Estimated by a model fitted to DFT

hexagonal Dy(0001) covered by orthorhombic Ir₃Si₄(100) / estimated r2SCAN+rVV10 / work of separation per unit area 3.74 J m-2
P-6m2 NbN(10-10) on I4/mmm Ca4P2O(001) / estimated r2SCAN+rVV10 (remark: this method failed a lab check: work of separation) / work of separation per unit area 1.28 J m-2
half-Heusler TaRuSb(110) covered by rhombohedral LiPb(011̄2) / estimated r2SCAN+rVV10 (remark: this method failed a lab check: work of separation) / work of separation per unit area 1.76 J m-2
TiN(001) on LaOBr(001) (matlockite structure) / estimated r2SCAN+rVV10 (remark: this method failed a lab check: a work of adhesion's change between two substrates) / interface separation energy 0.43 J m-2
sillenite Bi₁₂GeO₂₀(100) covered by orthorhombic Pb₃O₄(100) / estimated r2SCAN+rVV10 / work of separation per unit area 0.87 J m-2
rhombohedral NaInS₂(101̄4) covered by orthorhombic ZrGe₂(010) / estimated r2SCAN+rVV10 (remark: this method failed a lab check: work of separation) / work of separation per unit area 1.53 J m-2
hexagonal Ru(101̄0) covered by hexagonal LiPd(101̄0) / estimated r2SCAN+rVV10 / work of separation per unit area 4.24 J m-2
L12 NbIr₃(100) covered by TiSi₂(010) (Cmcm) / estimated r2SCAN+rVV10 / work of separation per unit area 5.27 J m-2
spinel MgIn₂S₄(100) covered by rhombohedral LaCuO₃(011̄2) / estimated r2SCAN+rVV10 (remark: this method failed a lab check: work of separation) / work of separation per unit area 0.81 J m-2
orthorhombic Ba₂ZnSb₂(010) covered by hexagonal WC(101̄1) / estimated r2SCAN+rVV10 (remark: this method failed a lab check: work of separation) / work of separation per unit area 1.35 J m-2
orthorhombic Gd₃NbO₇(111) covered by C15 MgCu₂(111) / estimated r2SCAN+rVV10 (remark: this method failed a lab check: work of separation) / work of separation per unit area 1.85 J m-2
tetragonal AgAlSe₂(110) covered by trigonal La₂O₂Se(011̄1) / estimated r2SCAN+rVV10 / work of separation per unit area 0.68 J m-2
hexagonal Ru₇B₃(0001) covered by bcc Li(111) / estimated r2SCAN+rVV10 / work of separation per unit area 3.3 J m-2
P4/mmm TaRu(110) on Pm-3m LaCd(110) / estimated r2SCAN+rVV10 / work of separation per unit area 2.85 J m-2
SiO₂(001) (P4₁2₁2) covered by hexagonal Zn(0001) / estimated r2SCAN+rVV10 (remark: this method failed a lab check: work of separation) / work of separation per unit area 1.11 J m-2
interface between Ni(001) and Li-ended LiAlO₂(101) / estimated r2SCAN+rVV10 (remark: this method failed a lab check: a work of adhesion's change between two substrates) / interface separation energy 0.96 J m-2